Estimates, from a fitted model

ML-estimated Debye temperature θ_D [K]
Sr2CuTe0.71W0.29O6 400
Ba1 Cu1 Zn1 170
Ta0.84Zr0.16 240
GdPd2Sb2 200
KZrHfBi 170
In(MnSn)6 290
C12 F2 O12 Ru3 230
Al12 Co1 W1 470